These notes report only estimates from a machine-learned model of what the named methods would give, not calculations or measurements. Some random noise has been added.

The short answer is that the ML-r²SCAN relaxed separation work (lower of the values for leaving the impurity on the film or on the substrate) for the Ta(110)/MoSi2(001) (molybdenum disilicide structure) interface after the addition of 6.5 atoms/nm² of H (remark: not checked against measurements) is 2.93 J/m2.
Note on Au(001) deposited over F at 0.18 monolayer coverage on ZrO2(210) (polar orthorhombic hafnia structure) (remark: this method failed a lab check: a work of adhesion's change between two substrates): work of adhesion (energy per area to part the interface into relaxed surfaces, leaving the impurity where the energy is lower) with ML-r²SCAN+rVV10 is 1.3 J/m2.
ML-r²SCAN predicts the impurity-modified work of separation for Cu(111) bonded to ZrO2(101) (tetragonal zirconia structure) with F impurities at 2.2e14 cm⁻² in between (remark: not checked against measurements) to be about 0.62 J/m2.
Q: What is the ML-r²SCAN+rVV10 relaxed film-substrate work of separation for Pd(111) in contact with ZnWO4(010) (wolframite structure) across an interface containing Si impurities at 5.8e14 cm⁻² (remark: this method failed a lab check: a work of adhesion's change between two substrates)? A: 1.2 J/m2.
